Approximate values from a learned model for possibly hypothetical materials.

ML-r²SCAN run on Y6Zn4Cd2Se15 [P-1] finished: energy separation ΔE to the next valence band = 0.021 eV
ML-r²SCAN run on strontium orthotellurate [#148] finished: energy separation ΔE to the next valence band = 0.006 eV
ML-r²SCAN run on PbMgMnF₆ [#163] finished: energy separation ΔE to the next valence band = 0.011 eV
ML-r²SCAN run on KLi4AlO4 [P21/c] finished: energy separation ΔE to the next valence band = 0.004 eV